# Estimates from a network trained on simulations for possibly hypothetical materials

* NiCu3Ga2In2Al4 (space group P-1): ML-r2SCAN meta-GGA energy of cohesion 3.54 eV/atom